Surrogate-model predictions

* Fm-3m Co2MnSn(111) on Cmcm YGe3(021): estimated r2SCAN+rVV10 work of separation 3.55 J/m²
* CsCl-type NdCd(110) on cubic RhSi(110): estimated r2SCAN+rVV10 work of separation 2.69 J/m²
* orthorhombic RuB2(100) on monoclinic NdSe2(10-2): estimated r2SCAN+rVV10 (remark: this method failed a lab check: work of separation) work of separation 1.78 J/m²
* Cmcm ScSi(010) on Pm-3m LaZn(110): estimated r2SCAN+rVV10 work of separation 1.75 J/m²